Predictions of a model fitted to DFT for materials that may not exist:

1. Y3AgAl3Sn2 (space group P-62m): ML-r2SCAN plasma frequency 3.45 eV